cubic SrCl2 (111)/orthorhombic BaPdS2 (110) stack
functional: ML-r²SCAN+rVV10 with HSE06 band edges
valence offset (film less substrate): -3.4 eV

Pnma SrIn2O4(001) on Immm Rb2PtS2(001)
functional: ML-r²SCAN+rVV10 with HSE06 band edges
valence offset (film less substrate): -2.8 eV

tetragonal CdZnTe2 (112) [zincblende (110)]/monoclinic TiS3 (001) stack
functional: ML-r²SCAN+rVV10 with HSE06 band edges
valence offset (film less substrate): 0.5 eV

hexagonal WSe2 (0001)/tetragonal SnO2 (100) stack, lattice match 2
functional: ML-r²SCAN+rVV10 with HSE06 band edges
valence offset (film less substrate): 3.3 eV

rhombohedral Fe2O3 (01-12)/monoclinic ZrO2 (110) stack
functional: ML-r²SCAN+rVV10 with HSE06 band edges
valence offset (film less substrate): 0.6 eV

P63/mmc LaSeF(0001) on P-3m1 Nd2O2Se(0001)
functional: ML-r²SCAN+rVV10 with HSE06 band edges
remark: 4f levels left out
valence offset (film less substrate): -0.2 eV

cubic BaS (100)/monoclinic ScAl3N4 (010) [wurtzite (11-20)] stack
functional: ML-r²SCAN+rVV10 with HSE06 band edges
valence offset (film less substrate): 0.2 eV

cubic PbS (100)/orthorhombic BaI2 (100) stack
functional: ML-r²SCAN+rVV10 with HSE06 band edges
valence offset (film less substrate): 2.3 eV

cubic RuSi (110)/kesterite Cu2ZnSnS4 (001) stack, lattice match 2
functional: ML-r²SCAN+rVV10 with HSE06 band edges
valence offset (film less substrate): 0.6 eV

P-3m1 MgAl2C2(0001) on Pmc21 InGaN2(010) [wurtzite (10-10)]
functional: ML-r²SCAN+rVV10 with HSE06 band edges
valence offset (film less substrate): 1.0 eV

hexagonal AgCoO2 (0001)/cubic RbBr (100) stack
functional: ML-r²SCAN+rVV10 with HSE06 band edges
valence offset (film less substrate): 2.5 eV

hexagonal AlN (0001)B/rhombohedral Ba2NF (10-14) stack, lattice match 3
functional: ML-r²SCAN+rVV10 with HSE06 band edges
valence offset (film less substrate): -1.6 eV